Rough figures, taken from calculations and perturbed at random

approximate HSE gives C on O's site next to La on Hf's site in monoclinic HfO2 (P21/c) (remark: the host may rearrange around C_O–La_Hf(+5); C_O–La_Hf(+5) may not be converged) a (5+/3+) thermodynamic transition level above the valence band edge of 2.43 eV.